Estimates, from a fitted model

Table. ML-estimated thermal conductivity [W m⁻¹ K⁻¹].
LiSm₀.₀₃Y₀.₉₇F₄, 5.3
In₀.₁Yb₁.₉Ge₂O₇, 4.06
TiPt₂, 22.8
PrZr₆N₉, 4.01
Eu₃Hf₂S₇, 1.30
Lu₀.₇Ho₀.₃N, 6.8
KHoSe₂, 2.80
Dy₂P₇Pt₁₂ (P6̄), 6.6